Rough figures, taken from calculations and perturbed at random.

If approximate HSE06 + SOC is used for AlAs/InGaP (In fraction 0.75) grown on GaAs(001), the resulting hole barrier from the first layer into the second is about 0.1 eV.
With the approximate HSE06 + SOC functional, the hole barrier from the first layer into the second for In0.1875Ga0.8125As/GaAs0.8125Sb0.1875 on In0.5Ga0.5P(001) works out to -0.04 eV.
Method: approximate dielectric-dependent hybrid + SOC; property: hole barrier from the first layer into the second; structure: KTaO3/KTa0.75Nb0.25O3 grown on KTa0.75Nb0.25O3(001); value: -0.3 eV.
At the approximate HSE06 + SOC level, the hole barrier from the first layer into the second for GaP/GaAs0.625P0.375 on GaP(001) is -0.42 eV.
Method: approximate dielectric-dependent hybrid + SOC; property: hole barrier from the first layer into the second; structure: β-Al1.25In0.25Ga0.5O3/β-(In0.125Ga0.875)2O3 grown on β-Ga2O3(010) (remark: this method failed a lab check: barrier for holes); value: -0.15 eV.
Modelling β-Ga2O3/β-In0.5Ga1.5O3 on β-In0.25Ga1.75O3(001) (remark: this method failed a lab check: barrier for holes) with approximate dielectric-dependent hybrid + SOC, one finds that the hole barrier from the first layer into the second is -0.1 eV.
Property: hole barrier from the first layer into the second; system: β-(Al0.75Ga0.25)2O3/β-AlIn0.25Ga0.75O3 grown on β-AlGaO3(−201) (remark: this method failed a lab check: barrier for holes); approximate dielectric-dependent hybrid + SOC value: -0.22 eV.
If approximate HSE06 + SOC is used for GaAs0.375P0.25Sb0.375/Ge grown on Ge(110), the resulting hole barrier from the first layer into the second is about -0.28 eV.
Within approximate HSE06 + SOC, the hole barrier from the first layer into the second for GaSb/GaPSb (Sb fraction 0.875) grown on GaSb(001) comes to about 0.08 eV.
In the case of ZnMgTe (Zn fraction 0.4375)/CdSTe (Te fraction 0.6875) grown on CdS0.3125Te0.6875(001), the hole barrier from the first layer into the second from approximate HSE06 + SOC is -0.23 eV.
The approximate HSE06 + SOC data give the hole barrier from the first layer into the second for InAlSb (In fraction 0.375)/InAlSb (In fraction 0.25) grown on InAs0.5625Sb0.4375(001) as 0.07 eV.
